| compound | space group | case | method | remark | result |
|---|---|---|---|---|---|
| Hf (0001)/RbMnF3 (110) interface | - | - | ML-r2SCAN+rVV10 with HSE06 band edges | this method failed a lab check | electron barrier 2.14 eV |
| amorphous S69La31 oxynitride with 37% N | - | - | ML-DFT-r2SCAN | a learned potential made the glass | estimated gap with tail states 2.95 eV |
| K3Bi2ScS6 | P-1 | - | ML-r2SCAN+rVV10 | - | mean electron mass 0.73 electron masses |
| Bi2Th2CeBaSe12 | Pmn2_1 | - | ML-r2SCAN+rVV10 | - | energy of formation -1.41 eV per atom |
| FeSc2O4 | C2/c | - | ML-r2SCAN+U | - | mean electron mass 3.1 electron masses |
| Zr5Ge3/β-Ga2O3 (001) | - | - | ML-DFT-r2SCAN | - | interface energy -2.10 J/m² |
| LaMnSbC | P4/nmm | (110) surface | ML-DFT-r2SCAN | - | work function 3.49 eV |
| SnBa2Te3 | P-3m1 | tin-on-barium antisite | ML-DFT-HSE06 | further charges may be stable | transition level above valence band (+1/0) 0.21 eV |